| Crystal | Space group | Case | Functional | Remark | Result |
|---|---|---|---|---|---|
| PmAl3B4O12 | C2/c, no. 15 | - | ML-r2SCAN meta-GGA | - | width of the largest phonon bandgap 181 1/cm |
| Si4H4F4O8 | P-1, no. 2 | - | ML-r2SCAN+rVV10 shifted to the HSE06 gap | - | predicted absorption onset energy minus bandgap 0.829 eV |
| Al21Zn8Ga3O44 | P1 | - | ML-r2SCAN+U | - | mass density 4.53 g/cm3 |
| Rb2Al2HgPtF12 | P63/mmc | - | ML-r2SCAN shifted to the HSE06 gap | - | birefringence at 589 nm 0.050 |
| P9H6O4Ba | P2_1/c, no. 14 | - | ML-r2SCAN+rVV10 shifted to the HSE06 gap | - | direct absorption onset at α = 1 μm⁻¹ 3.10 eV |
| W3Mo4Br4O10 | P4mm, no. 99 | T = 300 K | ML-r2SCAN+rVV10 | - | 50% thermal conductivity accumulation frequency 47.2 1/cm |
| Mg3ZrGe2PdC2O14 | C2/m, no. 12 | - | ML-r2SCAN meta-GGA | - | width of the largest phonon bandgap 257 1/cm |
| TbKS2 | P6_3/mmc, no. 194 | - | ML-r2SCAN+rVV10 | - | electron effective mass in the ab plane 0.53 m_0 |
| SnTiSi2O7 | C2, no. 5 | aluminum atom occupying a titanium lattice site, in the growth regime where the defect forms most readily | ML-r2SCAN with HSE06 band edges | further charges may be stable | defect formation energy ΔH_D,q (q = +1, E_F = E_V) 0.87 eV |
| TaMn2C4 | Immm | - | ML-r2SCAN meta-GGA | - | spin polarization ratio at the Fermi level -18 % |
| Ba4ZnCo2NiTe4O4 | P3m1 | - | ML-r2SCAN with spin–orbit coupling | - | valence-band spin splitting 1.15 meV |
| BiPt6Mo | P4/mmm, no. 123 | - | ML-r2SCAN meta-GGA | - | interband contribution to ε_2 at 3 eV 22.4 |
| Zn2Pt9Sb | P4/mmm, no. 123 | - | ML-r2SCAN meta-GGA | - | interband contribution to ε_2 at 0.5 eV 36.5 |
| CaRh2Ge2 | I4/mmm | - | ML-r2SCAN meta-GGA | - | reflectance at 550 nm 47.3 % |
| YCuO2 | R-3m | interstitial H, in the growth that favours it most | ML-r2SCAN with HSE06 band edges | further charges may be stable | defect formation energy ΔH_D,q (q = +1, E_F = E_V) 0.19 eV |
| Sr3Ga2Au2 | Immm | - | ML-r2SCAN meta-GGA | - | universal anisotropy index (5G_V/G_R + K_V/K_R − 6) 0.72 |